Machine-learning estimates, not calculations

InGaZnO4 [P2/m], La substitutional on Zn complexed with a B substitutional on In, an ordered alloy by surrogate HSE => binding energy (positive if they attract) (B_In(+1) + La_Zn(+1) → B_In–La_Zn(+2)) 0.28 eV
α-GaN, S substitutional on N complexed with a F substitutional on N by surrogate HSE => binding energy (positive if they attract) (between neutral defects) 0.69 eV